Estimated by a model fitted to DFT

compound, theory, remark, result
Fm3̄m GeTe(111)/P3̄m1 ZrS₂(0001) junction, surrogate r2SCAN+rVV10, -, work per unit area to separate the interface into two free surfaces 0.3 J/m²
Pm3̄m LaPb₃(111)/R3̄m CdCl₂(0001) junction, surrogate r2SCAN+rVV10, this method failed a lab check: work of separation, work per unit area to separate the interface into two free surfaces 0.3 J/m²
Pm3̄n Cr₃Si(110)/C2/m CuAl(112̄) junction, surrogate r2SCAN+rVV10, -, work per unit area to separate the interface into two free surfaces 4.8 J/m²
I4/mmm Hf₃Te₂(001)/I4₁/a SrZnF₄(001) junction, surrogate r2SCAN+rVV10, this method failed a lab check: work of separation, work per unit area to separate the interface into two free surfaces 0.4 J/m²
Co(0001) on an α-silicon nitride-type Si₃N₄(101̄0) substrate, surrogate r2SCAN+rVV10, this method failed its lab check, reversible work per unit area to separate the interface into two free surfaces 2.5 J/m²
P6₂22 TaGe₂(101̄1)/P6₄22 TaSi₂(0001) junction, surrogate r2SCAN+rVV10, -, work per unit area to separate the interface into two free surfaces 3.1 J/m²
I41/amd YSi2(103) on Cmcm TlI(001), surrogate r2SCAN+rVV10, this method failed a lab check: work of separation, work per unit area to separate the interface into two free surfaces 0.4 J/m²
Pnnm CuSe₂(001)/Pnma NiSi(011) junction, surrogate r2SCAN+rVV10, -, work per unit area to separate the interface into two free surfaces 1.9 J/m²